Surrogate-model predictions

Within ML-r²SCAN+rVV10, the V(110)/V$_{2}$C(111) interface (remark: this method has passed no lab check, and failed one on pairs that react) is found to have an interfacial cleavage energy of 4.82 J/m2.